Surrogate-model predictions

We ran ML-estimated r2SCAN+rVV10 on the orthorhombic SrNbO3(010)/rutile RuO2(101) interface and found that its work of separation is 2.99 J/m².

When the rock-salt LaBi(100)/hexagonal La(0001) interface is calculated with ML-estimated r2SCAN+rVV10, the work of separation is 1.51 J/m².

We ran ML-estimated r2SCAN+rVV10 on the orthorhombic Zr3AlN(001)/rhombohedral RbLaS2(10-14) interface (remark: this method failed a lab check: work of separation) and found that its work of separation is 1.06 J/m².

We ran ML-estimated r2SCAN+rVV10 on the tetragonal WB(001)/bcc Na(110) interface and found that its work of separation is 1.63 J/m².

When the L12 Ni3Si(111)/cubic InP(111)B interface is calculated with ML-estimated r2SCAN+rVV10 (remark: this method failed a lab check: work of separation), the work of separation is 2.33 J/m².

When P4/mmm Ba2Nb5O9(001) on Fm-3m ErSb(100) is calculated with ML-estimated r2SCAN+rVV10, the work of separation is 1.66 J/m².

When Fm-3m Pt(100) on Pmn21 Te2SO7(010) is calculated with ML-estimated r2SCAN+rVV10 (remark: this method failed a lab check: work of separation), the work of separation is 0.32 J/m².

When the orthorhombic AlInN2(100) [wurtzite (11-20)]/cuprite Cu2O(111) interface is calculated with ML-estimated r2SCAN+rVV10, the work of separation is 1.85 J/m².

When the orthorhombic CoGe2(111)/marcasite-type CuSe2(010) interface is calculated with ML-estimated r2SCAN+rVV10, the work of separation is 0.98 J/m².

When the CrB-type TaB(010)/tetragonal CrO2(110) interface is calculated with ML-estimated r2SCAN+rVV10, the work of separation is 3.79 J/m².

When the tetragonal Sn(100)/hexagonal LaGa2(10-11) interface is calculated with ML-estimated r2SCAN+rVV10, the work of separation is 1.57 J/m².

When the cubic ZrN(100)/rutile RuO2(100) interface is calculated with ML-estimated r2SCAN+rVV10, the work of separation is 3.15 J/m².

We ran ML-estimated r2SCAN+rVV10 on the Ru-terminated caesium chloride-type RuSi(111)/Rh(111) interface (remark: this method has passed no lab check, and failed one on pairs that react) and found that its work of separation is 4.02 J/m².

We ran ML-estimated r2SCAN+rVV10 on the InSe(0001) (P-6m2)/tetragonal TlInSe2(100) interface and found that its work of separation is 0.22 J/m².

We ran ML-estimated r2SCAN+rVV10 on the trigonal PtSe2(0001)/anti-Ruddlesden–Popper Ca4Bi2O(001) interface (remark: this method failed a lab check: work of separation) and found that its work of separation is 0.66 J/m².

When the B2 HoRh(100)/trigonal SrZn2P2(0001) interface is calculated with ML-estimated r2SCAN+rVV10 (remark: this method failed a lab check: work of separation), the work of separation is 2.62 J/m².